Estimates, from a fitted model

For each compound: ML-estimated enthalpy of formation [eV/atom]; ML-estimated hardness [GPa]; ML-estimated volume per atom V₀ [Å^3]
HoIr5: -0.30 4.96 16.8
Ni4S: -0.18 2.86 11.6
V3O4: -2.5 12.9 9.9
GeBr3: -0.72 0.52 34
Rb2NaCeCl6: -2.4 0.91 32
Be3Zn3Re2S13: -0.76 4.11 18.9
SrTaN2: -1.5 16.6 13.3
YOI: -3.0 3.22 24
orthorhombic Ho2Ba2O5 [No. 33]: -3.5 6.3 17.4
BaLu2V2O9: -3.2 5.9 14.2
Nb2C6S3O12F22: -1.9 1.68 14.3
FeAg: 0.25 1.76 14.9
BaTl3: -0.35 0.83 32
K4Al23: -0.05 3.26 22
Cs4CdBr6: -1.9 0.428 40
YAg2: -0.29 1.31 21
Cu2NiTe: -0.09 2.31 15.1
Cd0.99Zn0.01S: -0.78 1.12 25
P8O: -0.26 4.17 21
Re2P3: -0.44 14.6 14.3
Y2Ag2Au3: -0.60 2.67 20
hexagonal FeSb [No. 194]: -0.08 4.76 17.7
V5Pd4: -0.19 3.94 14.1
ZnCu2GeF10: -2.3 3.52 12.0
Na2Sn3H8: 0.05 1.18 16.9
Ce5Cs3Br: -0.38 0.53 51
Nb2Fe2O7: -2.4 7.3 11.5
ZnHF: -1.3 1.75 11.3
Sm1.96Nd0.04O3: -3.8 7.4 15.6
BeGa2O4: -2.5 15.4 9.2
RbTe2: -0.64 0.94 40
K2MgCdS3: -1.3 1.36 26